Values estimated by a neural network (not calculations)

a-(SiO2)0.67(MgO)0.33 by ML-r2SCAN meta-GGA (remark: a learned potential made the glass) => energy of formation per atom -2.91 eV atom⁻¹
a-Si0.73Sr0.27O1.346N0.256 by ML-r2SCAN meta-GGA (remark: a learned potential made the glass) => energy of formation per atom -2.70 eV atom⁻¹
amorphous Se21As11Te51S17 by ML-r²SCAN+D3 (remark: a learned potential made the glass) => energy of formation per atom 0.07 eV atom⁻¹
amorphous Ti47Ga37Y16 oxynitride with 12% N by ML-r2SCAN meta-GGA (remark: a learned potential made the glass) => energy of formation per atom -2.61 eV atom⁻¹
amorphous Ge11Ga7S82 by ML-r²SCAN+D3 (remark: a learned potential made the glass) => energy of formation per atom -0.13 eV atom⁻¹
a-Ga8Si16Se35S41 by ML-r²SCAN+D3 (remark: a learned potential made the glass) => energy of formation per atom -0.37 eV atom⁻¹
a-Ge10Sb14Se76 by ML-r²SCAN+D3 (remark: a learned potential made the glass) => energy of formation per atom -0.08 eV atom⁻¹
a-Ta5As27Se30S38 by ML-r²SCAN+D3 (remark: a learned potential made the glass) => energy of formation per atom -0.09 eV atom⁻¹